Estimates for ideal, clean interfaces

* P42/mnm CrO2(100) on Pnma TiB(001): ML-estimated r2SCAN+rVV10 separation work 4.17 J/m²
* Nb5Ge3(101) (I4/mcm) deposited on BaAg5(0001) (P6/mmm): ML-estimated r2SCAN+rVV10 separation work 2.19 J/m²
* W(100) (Im-3m) deposited on BiOBr(001) (P4/nmm): ML-estimated r2SCAN+rVV10 (remark: this method failed a lab check: work of separation) separation work 0.78 J/m²
* Zr3O(0001) (R-3c) deposited on ZnGa2O4(111) (Fd-3m): ML-estimated r2SCAN+rVV10 (remark: this method failed a lab check: work of separation) separation work 3.65 J/m²
* F-43m VFeSb(110) on F-43m CuI(110): ML-estimated r2SCAN+rVV10 separation work 1.58 J/m²
* InAs(100) (F-43m) deposited on NaCl(100) (Fm-3m): ML-estimated r2SCAN+rVV10 separation work 0.24 J/m²
* Re(0001) on a polar orthorhombic hafnia-structured HfO2(100) substrate: ML-estimated r2SCAN+rVV10 (remark: this method failed a lab check: a work of adhesion's change between two substrates) ideal work of separation (W_sep) 1.67 J/m²
* ScSb(100) (Fm-3m) deposited on ThRh3(111) (Pm-3m): ML-estimated r2SCAN+rVV10 separation work 2.38 J/m²
* SrNbO3(010) (Pnma) deposited on Li(100) (Im-3m): ML-estimated r2SCAN+rVV10 separation work 1.25 J/m²
* YbIn(111) (Pm-3m) deposited on Mg(0001) (P63/mmc): ML-estimated r2SCAN+rVV10 separation work 1.61 J/m²
* V(110) on NaF(110) (rock salt structure): ML-estimated r2SCAN+rVV10 (remark: this method failed a lab check: a work of adhesion's change between two substrates) ideal work of separation (W_sep) 0.81 J/m²
* Fm-3m YB12(111) on P63/mmc WB2(0001): ML-estimated r2SCAN+rVV10 separation work 8.62 J/m²
* Fm-3m Co2MnSi(110) on P4/nmm Ba2OTe(001): ML-estimated r2SCAN+rVV10 (remark: this method failed a lab check: work of separation) separation work 0.77 J/m²
* Ga2Te5(100) (I4/m) deposited on YCuS2(001) (Pnma): ML-estimated r2SCAN+rVV10 separation work 0.27 J/m²
* K2PtS2(011) (Immm) deposited on AlInN2(100) (Pmc21) [wurtzite (11-20)]: ML-estimated r2SCAN+rVV10 separation work 0.66 J/m²
* P63/mmc Tc(10-11) on P6/mmm MgB2(0001): ML-estimated r2SCAN+rVV10 separation work 6.02 J/m²
* PbClF(001) (P4/nmm) deposited on RbNdSe2(10-11) (R-3m): ML-estimated r2SCAN+rVV10 separation work 0.28 J/m²
* PtTe(0001) (R-3m) deposited on NiGe(101) (Pnma): ML-estimated r2SCAN+rVV10 separation work 1.43 J/m²
* Au(110) (Fm-3m) deposited on PdCu3(110) (Pm-3m): ML-estimated r2SCAN+rVV10 separation work 2.95 J/m²
* PtSi(011) (Pnma) deposited on Ti3SiC2(0001) (P63/mmc): ML-estimated r2SCAN+rVV10 separation work 4.09 J/m²
* NbSb2(20-1) (C2/m) deposited on TbZn(110) (Pm-3m): ML-estimated r2SCAN+rVV10 separation work 2.2 J/m²
* LaGa2(10-11) (P6/mmm) deposited on YGe3(010) (Cmcm): ML-estimated r2SCAN+rVV10 separation work 2 J/m²
* YCu5(0001) (P6/mmm) deposited on ZrRh3(111) (Pm-3m): ML-estimated r2SCAN+rVV10 separation work 4.3 J/m²
* BaGeF6(01-12) (R-3m) deposited on MgBe2N2(10-11) (P-3m1): ML-estimated r2SCAN+rVV10 separation work 0.78 J/m²
* Pb(001) on a rutile-structured GeO2(101) substrate: ML-estimated r2SCAN+rVV10 (remark: this method failed a lab check: a work of adhesion's change between two substrates) ideal work of separation (W_sep) 0.7 J/m²
* P-3m1 HfSe2(0001) on Cccm SrGa2Te4(110): ML-estimated r2SCAN+rVV10 separation work 0.22 J/m²
* PtGe(001) (Pnma) deposited on ZrRu(100) (Pm-3m): ML-estimated r2SCAN+rVV10 separation work 3.65 J/m²
* CuAl2(101) (I4/mcm) deposited on NiB(110) (Cmcm): ML-estimated r2SCAN+rVV10 separation work 3.38 J/m²
* KTaO3(110) (Pm-3m) deposited on CaH2(011) (Pnma): ML-estimated r2SCAN+rVV10 separation work 1 J/m²
* Fm-3m Pb(111) on F-43m ZnTe(110): ML-estimated r2SCAN+rVV10 (remark: this method failed a lab check: work of separation) separation work 0.4 J/m²
* Cmcm ZrSi(111) on Cmcm Zr3AlN(021): ML-estimated r2SCAN+rVV10 separation work 3.14 J/m²
* YbIn(111) (Pm-3m) deposited on YMg(110) (Pm-3m): ML-estimated r2SCAN+rVV10 separation work 1.92 J/m²